These calculated values have been blurred a little, so none is exact

monoclinic HfO2 (space group P21/c), substitutional Sr on the Hf sublattice paired with a V_O vacancy | approximate HSE06 | 0/-1 level, VBM-referenced: 3.63 eV